Estimates, from a fitted model

# ML-estimated fundamental gap [eV]
Cs2KYI6: 3.8
Cs2SiPr4O9: 4.8
Sr3CrGe2O10: 2.6
Na2Zn3Te4: 2.2
Cs5Fe3PdI15: 1.3
RbGa3S5: 3.5
HfPN3: 3.4
Rb3Na2Pr9Si2O20: 4.9